Surrogate-model predictions

ML-r2SCAN+rVV10 run on cubic Nb3Sn(110)/orthorhombic Y3Ge5(010) interface finished: work of separation = 3.4 J/m²